ML estimates for known or invented materials (not first-principles results).

ML-r²SCAN+rVV10 with HSE06 band edges gives a CdSe(110) [F-43m]/Ga2Te5(100) [I4/m] stack a valence offset (film less substrate) of -0.03 eV.
ML-r²SCAN+rVV10 with HSE06 band edges gives Pnma SrCO3(100) on Pnma Sr3GeO(100) a valence offset (film less substrate) of -5.48 eV.
ML-r²SCAN+rVV10 with HSE06 band edges gives a CuI(110) [F-43m]/Pr2O2Te(101) [I4/mmm] stack, coincidence cell 2 (remark: 4f levels left out) a valence offset (film less substrate) of -0.84 eV.
ML-r²SCAN+rVV10 with HSE06 band edges predicts that a CuI(11-20) [P6_3mc]/La2Zr2O7(110) [Fd-3m] stack has a valence offset (film less substrate) of 2.33 eV.
ML-r²SCAN+rVV10 with HSE06 band edges gives a GeS(100) [Pnma]/GaSb(110) [F-43m] stack a valence offset (film less substrate) of -0.55 eV.
ML-r²SCAN+rVV10 with HSE06 band edges predicts that P63/mmc BN(0001) on R-3 In6WO12(0001) has a valence offset (film less substrate) of 1.35 eV.
ML-r²SCAN+rVV10 with HSE06 band edges gives C2/c Ta2O5(110) on Pm-3m Sr3BiN(110) a valence offset (film less substrate) of -3.99 eV.
ML-r²SCAN+rVV10 with HSE06 band edges gives a Si(110) [Fd-3m]/Cu3TaTe4(110) [P-43m] stack a valence offset (film less substrate) of 0.23 eV.
ML-r²SCAN+rVV10 with HSE06 band edges gives a ZnSnSb2(101) [I-42d]/Ag2BaSnS4(001) [I222] stack a valence offset (film less substrate) of 0.57 eV.
ML-r²SCAN+rVV10 with HSE06 band edges gives a GaAs(111)A [F-43m]/CuBO2(101) [I-42d] stack a valence offset (film less substrate) of 1.39 eV.
ML-r²SCAN+rVV10 with HSE06 band edges gives an AgAuF4(112) [I4/mcm]/Al2O3(01-12) [R-3c] stack a valence offset (film less substrate) of 0.65 eV.
ML-r²SCAN+rVV10 with HSE06 band edges predicts that a CsAuCl3(112) [I4/mmm]/LaScO3(001) [Pnma] stack has a valence offset (film less substrate) of 0.22 eV.
ML-r²SCAN+rVV10 with HSE06 band edges gives a SnNb2O6(100) [C2/c]/CsCl(110) [Pm-3m] stack a valence offset (film less substrate) of 1.58 eV.
ML-r²SCAN+rVV10 with HSE06 band edges predicts that a Ba4Sb2O(001) [I4/mmm]/BeS(110) [F-43m] stack has a valence offset (film less substrate) of 2.86 eV.
ML-r²SCAN+rVV10 with HSE06 band edges gives a NaMgF3(010) [Pnma]/TiS2(0001) [P-3m1] stack a valence offset (film less substrate) of -3.26 eV.
ML-r²SCAN+rVV10 with HSE06 band edges predicts that a Ca3WO6(001) [P2_1/c]/Ge(100) [Fd-3m] stack has a valence offset (film less substrate) of -4.00 eV.